Estimates for ideal, clean interfaces

LaGa2(0001)/ZrSi2(001) interface by surrogate r²SCAN+rVV10 => work per unit area to separate the interface into two free surfaces 2.11 J m⁻²
WB2(0001)/cubic HfO2(111) interface by surrogate r²SCAN+rVV10 (remark: this method failed a lab check: work of separation) => work per unit area to separate the interface into two free surfaces 1.93 J m⁻²
NiGe(101)/Cu2CdSiSe4(010) interface by surrogate r²SCAN+rVV10 (remark: this method failed a lab check: work of separation) => work per unit area to separate the interface into two free surfaces 1.2 J m⁻²
I4/mmm Pt2Si(101) on Cmcm ZrSi2(021) by surrogate r²SCAN+rVV10 => work per unit area to separate the interface into two free surfaces 2.49 J m⁻²
cubic ZnS(110)/PdS2(001) interface by surrogate r²SCAN+rVV10 => work per unit area to separate the interface into two free surfaces 0.32 J m⁻²
Ag(001) on ScPO4(100) (zircon structure) by surrogate r²SCAN+rVV10 (remark: this method failed a lab check: a work of adhesion's change between two substrates) => reversible work per unit area to separate the interface into two free surfaces 0.59 J m⁻²
Nb3B2(110)/MoB(001) interface by surrogate r²SCAN+rVV10 => work per unit area to separate the interface into two free surfaces 4.99 J m⁻²
K(110) coating on B-terminated TaB2(0001) by surrogate r²SCAN+rVV10 (remark: this method has passed no lab check, and failed one on pairs that react) => reversible work per unit area to separate the interface into two free surfaces 1.44 J m⁻²
ZrAl3(001)/Sn(110) interface by surrogate r²SCAN+rVV10 => work per unit area to separate the interface into two free surfaces 1.79 J m⁻²
BaPdS2(010)/SrSiO3(11-1) interface by surrogate r²SCAN+rVV10 => work per unit area to separate the interface into two free surfaces 0.69 J m⁻²
PdSb2(111)/Zn(10-10) interface by surrogate r²SCAN+rVV10 => work per unit area to separate the interface into two free surfaces 1.98 J m⁻²
Pnma BaCl2(001) on Cmc21 Si2N2O(110) by surrogate r²SCAN+rVV10 => work per unit area to separate the interface into two free surfaces 0.72 J m⁻²
V(111)/TeO3(01-12) interface by surrogate r²SCAN+rVV10 (remark: this method failed a lab check: work of separation) => work per unit area to separate the interface into two free surfaces 8.37 J m⁻²
ScPt(110)/Zr(0001) interface by surrogate r²SCAN+rVV10 => work per unit area to separate the interface into two free surfaces 3.08 J m⁻²
Cu(100)/PbSe(100) interface by surrogate r²SCAN+rVV10 (remark: this method failed a lab check: work of separation) => work per unit area to separate the interface into two free surfaces 1.36 J m⁻²
PtP2(100)/orthorhombic CsPbBr3(010) interface by surrogate r²SCAN+rVV10 => work per unit area to separate the interface into two free surfaces 0.6 J m⁻²
LaGa2(0001)/MnO(100) interface by surrogate r²SCAN+rVV10 (remark: this method failed a lab check: work of separation) => work per unit area to separate the interface into two free surfaces 1.38 J m⁻²
Co2MnGa(110)/CaO(100) interface by surrogate r²SCAN+rVV10 (remark: this method failed a lab check: work of separation) => work per unit area to separate the interface into two free surfaces 1.1 J m⁻²
P4/nmm CuMnAs(001) on P-6m2 WC(11-20) by surrogate r²SCAN+rVV10 => work per unit area to separate the interface into two free surfaces 3.65 J m⁻²
Ti8C5(0001)/MgPSe3(0001) interface by surrogate r²SCAN+rVV10 (remark: this method failed a lab check: work of separation) => work per unit area to separate the interface into two free surfaces 3.64 J m⁻²
HfSe3(101)/ZnSnP2(100) interface by surrogate r²SCAN+rVV10 => work per unit area to separate the interface into two free surfaces 0.71 J m⁻²
V3Si(110)/Ni3Si(110) interface by surrogate r²SCAN+rVV10 => work per unit area to separate the interface into two free surfaces 6.16 J m⁻²
P6/mmm YB2(10-11) on R-3 ZnSnF6(01-12) by surrogate r²SCAN+rVV10 (remark: this method failed a lab check: work of separation) => work per unit area to separate the interface into two free surfaces 1.11 J m⁻²
Pb(111) on TiO2(001) (brookite structure) by surrogate r²SCAN+rVV10 (remark: this method failed a lab check: a work of adhesion's change between two substrates) => reversible work per unit area to separate the interface into two free surfaces 0.45 J m⁻²